# ML estimates for materials that may not exist

Calculations on an a-Tb$_{0.6}$Zr$_{0.4}$O$_{1.03}$N$_{0.44}$/4H-SiC stack with ML-r2SCAN with hybrid band edges (remark: a learned potential made the glass; this method failed a lab check; 4f levels left out) yield a ΔE$_{c}$ (Tb$_{0.6}$Zr$_{0.4}$O$_{1.03}$N$_{0.44}$ relative to 4H-SiC) of -0.2 eV.
Calculations on a CoSi$_{2}$(111) contact to monolayer PdSe$_{2}$ with ML-r2SCAN+rVV10 with HSE06 band edges (remark: this method failed a lab check) yield an E$_{c}$ − E$_{F}$ at the interface of 1.0 eV.
With ML-r²SCAN, we obtain for the (10$\bar{1}$) surface of NbAs$_{4}$ (P$\bar{1}$) a surface energy of 0.6 J/m^2.
Calculations on the (210) surface of CuAuSc$_{2}$S$_{4}$ (Pmc2$_{1}$) with ML-r2SCAN+rVV10 yield an ionization potential of 5.6 eV.
Calculations on Zr$_{15}$TaZnBi$_{5}$P$_{6}$ (Cmmm) with ML-r²SCAN yield an E$_{f}$ of -0.9 eV per atom.
With ML-r²SCAN, we obtain for the (11$\bar{2}$1) surface of ThZn$_{3}$Si$_{4}$B$_{4}$ (P6/mmm) a work function φ of 4.1 eV.
With ML-r2SCAN+rVV10, we obtain for C32H22CuN8O4Os4 (P1) an average electron effective mass of 19 mₑ.
With ML-r²SCAN, we obtain for LiBi(SO$_{4}$)Cl$_{2}$ (P2$_{1}$2$_{1}$2$_{1}$) a static dielectric constant ε$_{0}$ of 14.
With ML-r2SCAN+rVV10, we obtain for Cs$_{2}$SrAlGaSnS$_{7}$ (P$\bar{1}$) an elastic shear modulus of 10 GPa.
Calculations on In$_{4}$Sn$_{5}$Sb$_{2}$O$_{15}$ (P2$_{1}$/c) with ML-GW (G0W0@HSE06) yield an estimated electronic band gap of 2.9 eV.
With ML-r²SCAN, we obtain for YMgSi$_{2}$ (I4$_{1}$/amd) an elastic shear modulus of 57 GPa.
Calculations on the junction between In$_{0.125}$Al$_{0.3125}$Ga$_{0.5625}$N and In$_{0.1875}$Al$_{0.5}$Ga$_{0.3125}$N grown on GaN(0001) with ML-HSE06 + SOC (remark: this method failed a lab check) yield an E$_{c}$(In$_{0.1875}$Al$_{0.5}$Ga$_{0.3125}$N) - E$_{c}$(In$_{0.125}$Al$_{0.3125}$Ga$_{0.5625}$N) of 0.0 eV.
With ML-r2SCAN+rVV10, we obtain for amorphous Al$_{0.77}$Zr$_{0.15}$Si$_{0.08}$O$_{1.615}$ (remark: a learned potential made the glass) a Young's modulus (Y) of 147 GPa.
Calculations on S vacancy in CdSO3 (R-3) with ML-HSE06 (remark: further charges may be stable) yield a (+1/0) defect level above the top of the valence band of 1.5 eV.
Calculations on KMg$_{3}$O$_{4}$ (Cmmm) with ML-r²SCAN yield an E$_{f}$ of -2.4 eV per atom.
With ML-r2SCAN+rVV10, we obtain for YF$_{3}$(010) on Ga$_{2}$AsP(001) [zincblende (100)] (remark: this method failed a lab check) a work of separation (WoS) of 0.4 J/m^2.
With ML-r²SCAN, we obtain for a crystalline CdV/a-Al$_{2}$O$_{3}$ gate stack, with 4.5 interfacial O atoms per nm² (remark: a learned potential made the glass) a rigid work of separation of 1.9 J/m^2.
With ML-r2SCAN+rVV10, we obtain for Ca5HgCd4O10 (C2/m) a K$_{0}$ of 133 GPa.
With ML-r2SCAN+rVV10 with HSE06 band edges, we obtain for Fm-3m K2SnCl6(111) on Pnnm FeSe2(001) an E$_{v}$(K$_{2}$SnCl$_{6}$) - E$_{v}$(FeSe$_{2}$) of -2.8 eV.
Calculations on amorphous B$_{0.64}$Te$_{0.27}$Al$_{0.09}$O$_{1.635}$ with ML-r2SCAN+rVV10 (remark: a learned potential made the glass) yield a formation energy of -2.1 eV per atom.
With an ML model of a dielectric-dependent hybrid + SOC, we obtain for the junction between β-Al$_{0.5}$Sc$_{0.25}$Lu$_{1.25}$O$_{3}$ and β-Al$_{1.5}$In$_{0.25}$Ga$_{0.25}$O$_{3}$ grown on β-Al$_{0.25}$In$_{0.25}$Ga$_{1.5}$O$_{3}$(010) (remark: this method failed a lab check) an E$_{v}$(β-Al$_{0.5}$Sc$_{0.25}$Lu$_{1.25}$O$_{3}$) - E$_{v}$(β-Al$_{1.5}$In$_{0.25}$Ga$_{0.25}$O$_{3}$) of 0.7 eV.
Calculations on SnSr$_{3}$Se$_{8}$ (R$\bar{3}$) (temperature: 300) with ML-r2SCAN+rVV10 yield a direction-averaged phonon thermal conductivity of the isotopically pure crystal at 300 K from the Boltzmann transport equation with r2SCAN of 1.1 W/(m·K).
With ML-r2SCAN+U, we obtain for Ni2Ag2IrRh4F22 (C2/m) (remark: without LO-TO splitting) an ω$_{max}$(Γ) of 598 1/cm.
Calculations on Ca$_{2}$InBiN (P4/mmm) with ML-r²SCAN yield an elastic shear modulus of 38 GPa.
Calculations on S in Pt at 600 K with ML-r²SCAN yield a grain boundary segregation free energy of -1.2 eV.
With ML-HSE06 + SOC, we obtain for the junction between GaSb and In$_{0.625}$Ga$_{0.375}$As$_{0.5625}$Sb$_{0.4375}$ grown on GaSb(110) (remark: this method failed a lab check) an E$_{c}$(In$_{0.625}$Ga$_{0.375}$As$_{0.5625}$Sb$_{0.4375}$) - E$_{c}$(GaSb) of -0.6 eV.
Calculations on C6H15NO4 (C2) with ML-r2SCAN+rVV10 (remark: without LO-TO splitting) yield an ω$_{max}$(Γ) of 3383 1/cm.
Calculations on Ba$_{5}$LaRu$_{2}$Nb$_{8}$O$_{30}$ (P4/m) with ML-r²SCAN yield an estimated electronic band gap of 0.0 eV.
With ML-r²SCAN, we obtain for the neutral point defect Vac$_{V}$ in V$_{8}$Mo$_{2}$Ir (C2/m) (V-rich) an E$_{form}$ of 3.1 eV.
With ML-r2SCAN+rVV10 with HSE06 band edges, we obtain for F-43m GaSb(110) on C2/c BiVO4(010) an E$_{v}$(GaSb) - E$_{v}$(BiVO$_{4}$) of 2.8 eV.
With ML-r2SCAN+rVV10, we obtain for Ba2Pd2Sb (I4mm) an estimated electronic band gap of 0.0 eV.
With ML-r²SCAN, we obtain for the Pt(Co) alloy at 600 K a grain boundary segregation free energy of 0.0 eV.